{"compound": "Mn₃In₂F₈", "space_group": "No. 12", "method": "ML-HSE06", "E_form [eV atom⁻¹]": -2.5}
{"compound": "RhB6", "space_group": "Pm-3m", "system": "(211) surface", "method": "ML-PBEsol", "surface energy σ [J/m2]": 1.3}
{"compound": "Ga₀.₆₈₇₅In₀.₃₁₂₅Sb–In₀.₆₂₅Ga₀.₃₇₅As₀.₅P₀.₅ heterointerface grown on InP(110)", "method": "ML-HSE06 + spin-orbit coupling", "remark": "this method failed a lab check", "conduction band offset E_c(second layer) − E_c(first layer) [eV]": -0.4}
{"compound": "Tl₅Bi₃O₁₂", "space_group": "No. 72", "method": "ML-HSE06", "estimated energy gap [eV]": 1.4}
{"compound": "K₄NaZn₃F₁₂", "space_group": "No. 229", "method": "ML-r2SCAN", "E_form [eV atom⁻¹]": -2.7}
{"compound": "La3YAl3Ga9Pd8", "space_group": "C2/m", "system": "(001) surface", "method": "ML-r2SCAN", "vacuum work function [eV]": 3.9}
{"compound": "In2BiSb3Pb2", "space_group": "Amm2", "method": "ML-r2SCAN+rVV10", "E_form [eV atom⁻¹]": -0.1}
{"compound": "cadmium thioaluminate", "space_group": "No. 164", "method": "ML-r2SCAN+rVV10", "isotopically pure average lattice thermal conductivity at 300 K (r2SCAN, BTE) [W/(m·K)]": 9}
{"compound": "BL NbSe₄Br", "method": "ML-r2SCAN+rVV10", "remark": "this method failed a lab check", "interfacial work of separation [J/m2]": 0.27}
{"compound": "amorphous Si45B35Al20 oxynitride with 8% N", "method": "ML-r2SCAN+rVV10", "remark": "a learned potential made the glass", "per-atom formation energy [eV atom⁻¹]": -2.7}
{"compound": "Y2OBr", "space_group": "R-3m", "method": "ML-r2SCAN", "rigidity modulus [GPa]": 29}
{"compound": "Hg₃MgS₄", "space_group": "No. 215", "system": "substitutional Pt impurity at the Hg site (Pt_Hg)", "method": "ML-DD-RSH-CAM", "remark": "further charges may be stable", "(+/0) CTL above the VBM [eV]": 1.1}
{"compound": "K₂LaPuSe₄", "space_group": "No. 10", "method": "ML-r2SCAN+rVV10", "conduction-band effective mass [m₀]": 14}
{"compound": "68.7SnO₂–22.7In₂O₃–8.6GeO₂ glass (mol%)", "method": "ML-r2SCAN+rVV10", "remark": "a learned potential made the glass", "Young's modulus E [GPa]": 117}
{"compound": "hexagonal MoS₂(0001) on top of cubic InP(110)", "method": "ML-r2SCAN+rVV10 with HSE06 band edges", "valence band offset E_v(film) − E_v(substrate) [eV]": -0.1}
{"compound": "I-4 Ti3Ge(110) on Pnnm RuAs2(010)", "method": "ML-r2SCAN+rVV10", "remark": "this method failed a lab check", "separation work [J/m2]": 3.0}
{"compound": "orthorhombic TaNi₃(010) on cubic CaSe(100)", "method": "ML-r2SCAN+rVV10", "remark": "this method failed a lab check", "separation work [J/m2]": 1.7}
{"compound": "SrSnO₃–KNb₀.₅Ta₀.₅O₃ heterointerface grown on K₀.₅Ag₀.₅NbO₃(001)", "method": "an ML model of a dielectric-dependent hybrid + spin-orbit coupling", "remark": "this method failed a lab check", "valence band offset E_v(first layer) − E_v(second layer) [eV]": -0.5}
{"compound": "TaBeSi2", "space_group": "P4/nmm", "system": "(001) surface", "method": "ML-r2SCAN", "vacuum work function [eV]": 4.6}
{"compound": "V12MoZn3", "space_group": "Pmmm", "method": "ML-r2SCAN", "E_form [eV atom⁻¹]": 0.0}
{"compound": "Ca₅Ru₃ (101) surface", "space_group": "No. 140", "method": "ML-r2SCAN", "surface energy σ [J/m2]": 0.7}
{"compound": "Ho₄Bi₂SbAs₂Se₇", "space_group": "No. 12", "system": "neutral Se-site vacancy (V_Se), selenium chemical potential at its upper limit", "method": "ML-r2SCAN", "defect formation energy [eV]": 2.6}
{"compound": "Pb₃Ba/a-Al₂O₃, with 4.5 O/nm² at the interface", "method": "ML-r2SCAN", "remark": "a learned potential made the glass; this method failed a lab check", "effective work function [eV]": 4.2}
{"compound": "LaYMg3O6", "space_group": "C2/c", "method": "ML-r2SCAN", "optical dielectric constant": 3.6}
{"compound": "Ni₄GeP₁₀", "space_group": "No. 160", "method": "ML-r2SCAN", "rigidity modulus [GPa]": 74}
{"compound": "45.1In₂O₃-18.9Ga₂O₃-36.1ZnO glass (mol%)", "method": "ML-r2SCAN+rVV10", "remark": "a learned potential made the glass", "per-atom formation energy [eV atom⁻¹]": -1.8}
{"compound": "PtBe2B2", "space_group": "Pmmn", "system": "(100) surface", "method": "ML-r2SCAN", "vacuum work function [eV]": 4.8}
{"compound": "MgAl₂Sr₄I₈ (0001) surface", "space_group": "No. 164", "method": "ML-r2SCAN+rVV10", "surface energy σ [J/m2]": 0.1}
{"compound": "LiBe5NOF12", "space_group": "C2", "system": "neutral O vacancy, O-rich", "method": "ML-r2SCAN", "defect formation energy [eV]": 3.1}
{"compound": "Tl2AgVS4", "space_group": "Cc", "method": "ML-DD-RSH-CAM with spin-orbit coupling", "estimated energy gap [eV]": 2.3}
{"compound": "Al₃V₃Sn₂", "space_group": "No. 72", "method": "ML-r2SCAN", "electron-phonon resistivity at 300 K [μΩ·cm]": 98}
{"compound": "CdBeTe₂", "space_group": "No. 115", "system": "for T = 300 K", "method": "ML-r2SCAN", "lattice thermal conductivity κ_pure of isotopically pure material [W/(m·K)]": 9}